Estimates, from a fitted model

Table. ML-estimated modulus of elasticity [GPa].
Mn6Si5 = 270
O7Rb2Se2 = 25
Ta4B3 = 490
Cd2Yb2As3 = 80
Zr0.09Ta0.91 = 170
Tm2Te2Se2O13 = 78
BeS0.92Se0.08 = 150
Ta0.54Fe0.3145Co0.0555Al0.09 (R-3m) = 260
Hf0.2N0.91Ti0.8 = 440
MnCo0.43Fe1.57Ge = 210
Zn8Mg5 = 90
Tm0.08Er0.92 = 69
Ba2P0.98Ge0.02 = 34
CrONi = 180
Ag3AlF6 = 49
Ti0.69Cr0.31O = 250